Surrogate-model predictions

Compound & Space group & Case & Theory & Migration barrier [eV] \\
\hline
Si & Fd-3m & B migration by the interstitial mechanism, diamond-cubic, charge +3 & ML-estimated r2SCAN & 0.41 \\
gallium antimonide (GaSb) & - & migration of the Ca interstitial, q=+2 & ML-HSE06 & 1.31 \\
rhombohedral lithium tantalate & R3c & vacancy-assisted diffusion of substitutional N on O sites, q=-1 & estimated HSE06 & 3.38 \\
3C-silicon carbide & F$\bar{4}$3m & vacancy-assisted diffusion of substitutional Nb on C sites, q=+4 & estimated r2SCAN & 5.97 \\
zinc-blende boron nitride & F$\bar{4}$3m & migration of the Ge interstitial, q=+2 & estimated HSE06 & 2.83 \\
zircon-type ZrSiO$_{4}$ & I4$_{1}$/amd & migration of the Br interstitial, q=-1 & ML-predicted r2SCAN & 0.16 \\
tetragonal zirconia & P4$_{2}$/nmc & migration of the Mg interstitial, q=+2 & ML-HSE06 & 2.11 \\
β-silicon nitride & P6$_{3}$/m & migration of the Fe interstitial, q=+2 & estimated r2SCAN & 0.37 \\
zinc-blende boron arsenide & F$\bar{4}$3m & migration of the I interstitial, q=-1 & surrogate HSE06 & 1.64 \\
zinc telluride (ZnTe) & - & migration of the In interstitial, q=+1 & ML-estimated r2SCAN & 1.04 \\
β-gallium oxide & C2/m & migration of the W interstitial, q=+2 & surrogate HSE06 & 1.35 \\
corundum alumina & R$\bar{3}$c & migration of the Cr interstitial, q=+2 & ML-estimated r2SCAN & 3.62 \\
cadmium telluride (CdTe) & - & migration of the Ge interstitial, q=-2 & ML-HSE06 & 0.9 \\
gallium nitride (GaN) & - & vacancy-assisted diffusion of substitutional Se on N sites, q=0 & ML-estimated r2SCAN & 4.54 \\
cuprite cuprous oxide & Pn$\bar{3}$m & migration of the As interstitial, q=+5 & estimated r2SCAN & 1.16 \\
α-quartz germanium dioxide & P3$_{1}$21 & migration of the Pd interstitial, q=+1 & estimated HSE06 & 0.46 \\
monoclinic hafnium oxide & P2$_{1}$/c & migration of the W interstitial, q=+6 & ML-estimated HSE06 & 2.46 \\
W & Im-3m & F migration by the vacancy mechanism, bcc, on W's site, paired with a vacancy of W & ML-predicted r2SCAN & 1.68 \\